Values estimated by a neural network for known or invented materials:

Calculations on Ca6In12Ga3AgRh6 in Cm with ML-r²SCAN yield an ε_2 at 1.5 eV excluding the intraband (Drude) term of 21.4. With ML-r²SCAN, we obtain for monoclinic Zn₂Ga₄Co₄Pt in C2/m an ε_2 at 2 eV excluding the intraband (Drude) term of 19.3. With ML-r²SCAN, we obtain for tetragonal CrPd₁₅Sn₄ in P4/mmm a total DOS at the Fermi energy calculated with SOC of 0.448 per eV per atom. With ML-r2SCAN+U, we obtain for monoclinic RbBa₂GdCr₂O₈ in C2 a μ_0M of 0.245 T. With ML-r2SCAN+rVV10, we obtain for monoclinic La₄Ge₄I₃ in C2/m a Poisson's ratio (μ) of 0.257. Calculations on SrCa2CoF8 in P2/m with ML-r2SCAN+U yield a widest phononic band gap of 0 cm-1. With ML-r2SCAN with spin–orbit coupling, we obtain for hexagonal As₉H₉BN₆O₃ in P6₃/m a valence-band spin-splitting energy of 0.00 meV. With ML-r²SCAN, we obtain for tetragonal Hf₃RhPd₂In₃ in P4̄m2 a 33 component of the elastic stiffness tensor in Voigt notation of 186 GPa. Calculations on monoclinic Nb₄Ga₃GePt₂₄ in C2/m with ML-r²SCAN yield a cohesive energy of 6.04 eV/atom. Calculations on BaSbF7 in P-1 with ML-r²SCAN yield an index of refraction of 1.489. Calculations on TaV2B6 in P6/mmm with ML-r²SCAN yield a bulk/shear modulus ratio of 1.231. Calculations on cubic Ag₃NbS₄ in P4̄3m with ML-r²SCAN yield a highest thickness coupling coefficient k_t² of 0.16 %.